Estimates for ideal, clean interfaces

* PtSb(10-11) [P63/mmc] deposited on BaHI(001) [P4/nmm]: ML-estimated r²SCAN+rVV10 (remark: this method failed a lab check: work of separation) separation work 0.5 J m⁻²
* Fd-3m ScNi2(111) on F-43m GaAs(111)B: ML-estimated r²SCAN+rVV10 (remark: this method failed a lab check: work of separation) separation work 2.8 J m⁻²
* Pm-3m SrTl(111) on Cm AlGa3N4(010) [wurtzite (11-20)]: ML-estimated r²SCAN+rVV10 (remark: this method failed a lab check: work of separation) separation work 1.3 J m⁻²
* ScAs(100) [Fm-3m] deposited on Zr5Te4(110) [I4/m]: ML-estimated r²SCAN+rVV10 separation work 1.1 J m⁻²
* I4/mmm K2MgH4(001) on I4mm BaSrTi2O6(100) [perovskite (110)]: ML-estimated r²SCAN+rVV10 separation work 0.4 J m⁻²
* Mo(110) [Im-3m] deposited on K2SnCl6(110) [Fm-3m]: ML-estimated r²SCAN+rVV10 (remark: this method failed a lab check: work of separation) separation work 1.5 J m⁻²
* BaNbO3(110) [Pm-3m] deposited on ZnSnP2(101) [I-42d]: ML-estimated r²SCAN+rVV10 (remark: this method failed a lab check: work of separation) separation work 1.2 J m⁻²
* K(110) [Im-3m] deposited on HfSi2(010) [Cmcm]: ML-estimated r²SCAN+rVV10 separation work 1 J m⁻²
* TiGe2(010) [Fddd] deposited on PrB6(111) [Pm-3m]: ML-estimated r²SCAN+rVV10 separation work 1.6 J m⁻²
* P6/mmm ZrB2(10-11) on Pnnm InS(010): ML-estimated r²SCAN+rVV10 (remark: this method failed a lab check: work of separation) separation work 2.3 J m⁻²
* TiN(100) [Fm-3m] deposited on BaAgP(0001) [P63/mmc]: ML-estimated r²SCAN+rVV10 (remark: this method failed a lab check: work of separation) separation work 0.4 J m⁻²
* film of Os(0001) on SrMoO3(110): ML-estimated r²SCAN+rVV10 (remark: this method has passed no lab check, and failed one on pairs that react) ideal work of separation (W_sep) 2.3 J m⁻²